Machine-learning estimates for possibly hypothetical materials:

ML-r2SCAN+rVV10 run on I4/mmm MoSi2(101) on P63/mmc Cr2AlC(0001) finished: shortest nearest-neighbor distance across the interface = 2.28 Å
ML-r2SCAN+rVV10 run on Fm-3m LiI(100) on Pnma Sb2S3(100) finished: shortest nearest-neighbor distance across the interface = 2.64 Å
ML-r2SCAN+rVV10 run on P21 Te2O5(001) on P63/mmc MoTe2(0001) finished: shortest nearest-neighbor distance across the interface = 3.17 Å
ML-r2SCAN+rVV10 run on P-3m1 Ni2In3(0001) on I4/mmm Ca4As2O(001) finished: shortest nearest-neighbor distance across the interface = 2.66 Å
ML-r2SCAN+rVV10 run on film of BaWO4(001) on tetragonal HfO2(100) finished: shortest nearest-neighbor distance across the interface = 2.21 Å
ML-r2SCAN+rVV10 run on film of TiPtSn(110) on Ta(100) finished: shortest nearest-neighbor distance across the interface = 2.65 Å
ML-r2SCAN+rVV10 run on film of CuCl(110) on TaON(111) finished: shortest nearest-neighbor distance across the interface = 1.90 Å
ML-r2SCAN+rVV10 run on film of cubic GeTe(110) on SrBi2O4(100) finished: shortest nearest-neighbor distance across the interface = 2.68 Å
ML-r2SCAN+rVV10 run on film of AgCl(100) on SmSI(0001) finished: shortest nearest-neighbor distance across the interface = 3.20 Å
ML-r2SCAN+rVV10 run on P-3m1 Ge2As2Te5(0001) on C2/m CuAl(001) finished: shortest nearest-neighbor distance across the interface = 2.53 Å
ML-r2SCAN+rVV10 run on film of SnSe(010) (Cmcm) on rhombohedral Ga2O3(0001) finished: shortest nearest-neighbor distance across the interface = 2.41 Å
ML-r2SCAN+rVV10 run on film of V2C(010) on Pd13Te3(111) finished: shortest nearest-neighbor distance across the interface = 2.06 Å
ML-r2SCAN+rVV10 run on film of TaS2(0001) on TiSi(110) finished: shortest nearest-neighbor distance across the interface = 2.29 Å
ML-r2SCAN+rVV10 run on film of HfS3(001) on NbRuSb(110) finished: shortest nearest-neighbor distance across the interface = 2.35 Å
ML-r2SCAN+rVV10 run on film of HfSe3(10-1) on GaS(0001) finished: shortest nearest-neighbor distance across the interface = 3.46 Å
ML-r2SCAN+rVV10 run on film of Ni(111) on MoSe2(0001) finished: shortest nearest-neighbor distance across the interface = 2.38 Å
ML-r2SCAN+rVV10 run on F-43m AlP(111)B on C2/m NbSb2(001) finished: shortest nearest-neighbor distance across the interface = 2.46 Å
ML-r2SCAN+rVV10 run on film of NaTmS2(10-14) on SrTiO3(100) finished: shortest nearest-neighbor distance across the interface = 2.35 Å
ML-r2SCAN+rVV10 run on film of RbBr(100) on cubic ZnS(110) finished: shortest nearest-neighbor distance across the interface = 2.62 Å
ML-r2SCAN+rVV10 run on film of GaSe(0001) (P63/mmc) on SrTiO3(100) finished: shortest nearest-neighbor distance across the interface = 3.05 Å
ML-r2SCAN+rVV10 run on film of RuP2(010) on CuGaSe2(103) finished: shortest nearest-neighbor distance across the interface = 2.24 Å
ML-r2SCAN+rVV10 run on film of YNbO4(010) on hexagonal CdS(10-10) finished: shortest nearest-neighbor distance across the interface = 2.36 Å
ML-r2SCAN+rVV10 run on film of Zr2Ni(110) on cubic CaH2(111) finished: shortest nearest-neighbor distance across the interface = 1.92 Å
ML-r2SCAN+rVV10 run on film of Al4CO4(110) on InSe(0001) (P63/mmc) finished: shortest nearest-neighbor distance across the interface = 2.69 Å